Estimated by a model fitted to DFT

| crystal | theory | remark | result |
|---|---|---|---|
| cubic ZrO2 (111) with a Mo2N (001) overlayer | ML-r2SCAN+rVV10 | this method failed a lab check: work of separation | work of separation per unit area 1.99 J/m^2 |
| ScAlN2 (100) [wurtzite (11-20)] with a ferroelectric orthorhombic HfO2 (210) overlayer | ML-r2SCAN+rVV10 | - | work of separation per unit area 2.1 J/m^2 |
| ErMg (110) with a RhSi (110) overlayer | ML-r2SCAN+rVV10 | - | work of separation per unit area 3.18 J/m^2 |
| P213 RuSi(100) on Fm-3m TbN(100) | ML-r2SCAN+rVV10 | - | work of separation per unit area 2.8 J/m^2 |
| Nb (110) with a PdGe (011) overlayer | ML-r2SCAN+rVV10 | - | work of separation per unit area 3.27 J/m^2 |
| Ni3Ge (111) with an Au (100) overlayer | ML-r2SCAN+rVV10 | - | work of separation per unit area 2.97 J/m^2 |
| Ni3Ge (110) with a Pd16S7 (110) overlayer | ML-r2SCAN+rVV10 | - | work of separation per unit area 3.68 J/m^2 |
| Fm-3m LaMg3(110) on Fd-3m YIr2(110) | ML-r2SCAN+rVV10 | - | work of separation per unit area 3.41 J/m^2 |
| MgMoN2 (0001) with a hexagonal BN (0001) overlayer | ML-r2SCAN+rVV10 | - | work of separation per unit area 0.63 J/m^2 |
| P63/mmc Zn(0001) on I41/a SrMoO4(001) | ML-r2SCAN+rVV10 | this method failed a lab check: work of separation | work of separation per unit area 0.45 J/m^2 |
| GaP (100) with an YIr2 (100) overlayer | ML-r2SCAN+rVV10 | this method failed a lab check: work of separation | work of separation per unit area 3.99 J/m^2 |
| Cmc21 SrBi2Ta2O9(100) on P4mm BaTiO3(100) | ML-r2SCAN+rVV10 | - | work of separation per unit area 1.66 J/m^2 |
| Ta (110) with a PdCu3 (100) overlayer | ML-r2SCAN+rVV10 | - | work of separation per unit area 4.4 J/m^2 |
| Cr (100) with a MgCu2 (100) overlayer | ML-r2SCAN+rVV10 | - | work of separation per unit area 3.15 J/m^2 |
| F-43m GaSb(100) on Fm-3m NaI(110) | ML-r2SCAN+rVV10 | - | work of separation per unit area 0.35 J/m^2 |
| BaSnF6 (11-20) with a Cu (100) overlayer | ML-r2SCAN+rVV10 | this method failed a lab check: work of separation | work of separation per unit area 0.4 J/m^2 |
| Ag2F (10-10) with a NiB (010) overlayer | ML-r2SCAN+rVV10 | - | work of separation per unit area 1.91 J/m^2 |
| Li3Sb (110) with a Mo3Al2C (110) overlayer | ML-r2SCAN+rVV10 | this method failed a lab check: work of separation | work of separation per unit area 1.86 J/m^2 |
| TiN (001) on rock salt-type TaC (001) | ML-r2SCAN+rVV10 | this method has passed no lab check, and failed one on pairs that react | interface separation energy 1.3 J/m^2 |
| cubic PbTiO3 (100) with a NdMg2 (100) overlayer | ML-r2SCAN+rVV10 | this method failed a lab check: work of separation | work of separation per unit area 2.3 J/m^2 |
| Pm-3m LaMg(110) on Pm-3m YB6(110) | ML-r2SCAN+rVV10 | - | work of separation per unit area 3.42 J/m^2 |
| F-43m CdTe(110) on Pnnm InS(100) | ML-r2SCAN+rVV10 | - | work of separation per unit area 0.19 J/m^2 |
| MgB2 (10-10) with a Cs (110) overlayer | ML-r2SCAN+rVV10 | - | work of separation per unit area 0.86 J/m^2 |
| hexagonal MoS2 (0001) with a CuAu3 (100) overlayer | ML-r2SCAN+rVV10 | this method failed a lab check: work of separation | work of separation per unit area 0.97 J/m^2 |
| WSe2 (0001) with a TlSbTe2 (0001) overlayer | ML-r2SCAN+rVV10 | - | work of separation per unit area 0.25 J/m^2 |
| Hf2Te (001) with a TiAl3 (101) overlayer | ML-r2SCAN+rVV10 | - | work of separation per unit area 1.72 J/m^2 |
| P-6m2 ZrTe(11-20) on P6422 TaSi2(10-10) | ML-r2SCAN+rVV10 | - | work of separation per unit area 2.55 J/m^2 |
| Tl(0001) on AlN(11−20) (wurtzite structure) | ML-r2SCAN+rVV10 | this method failed its lab check | interface separation energy 0.68 J/m^2 |
| NaRhO2 (10-14) with an AuZn (110) overlayer | ML-r2SCAN+rVV10 | this method failed a lab check: work of separation | work of separation per unit area 1.86 J/m^2 |
| ZrSi2 (021) with a CoAl (110) overlayer | ML-r2SCAN+rVV10 | - | work of separation per unit area 3.34 J/m^2 |
| InP (110) with a SrNbO3 (010) overlayer | ML-r2SCAN+rVV10 | this method failed a lab check: work of separation | work of separation per unit area 1.22 J/m^2 |
| CsPbCl3 (100) with a Nb2C (011) overlayer | ML-r2SCAN+rVV10 | this method failed a lab check: work of separation | work of separation per unit area 1.55 J/m^2 |